crystal; theory; interface energy per unit area [J/m²]
TiS/SiGe (110); ML-r2SCAN; 1.20
PdPb2/InGaAs2 (001); ML-r2SCAN; 0.60